Formula; Space group; Functional; Vibrational Helmholtz energy A_vib at 298 K [meV/atom]
stannite-type Cu2HgSnS4; -; ML-r²SCAN; -27
MgRhF6; R-3; ML-r²SCAN; 27
Mn3TiSe6; P3m1; ML-r²SCAN; -36
Ni2Zn3Cr; Fd-3m; ML-r²SCAN; -16
LiAg3Te2; Ibam; ML-r²SCAN; -73
Sr2PaO4; I4/mmm; ML-r²SCAN; 0
Au2AlSe3; Cc; ML-r2SCAN+rVV10; -48
Sr3FeON2; R3m; ML-r²SCAN; 4
Hf3Ni4Sb4; I-42m; ML-r²SCAN; -21
CHfO3; P21/m; ML-r2SCAN+rVV10; 73
Ag2BiBSe4; I-4; ML-r²SCAN; -46
Ta2GeC; P63/mmc; ML-r²SCAN; 11